Estimates from a network trained on simulations for real and hypothetical materials.

crystal  space group  case  method  result
K2Zn3(SO3)4  P-1  -  ML-r2SCAN  predicted band-gap energy 4.8 eV
MnO (manganese oxide)  Fm-3m, #225  O vacancy migration, ion charge: -2, path: the easiest  ML-r²SCAN on a learned potential's paths  diffusion barrier 1.4 eV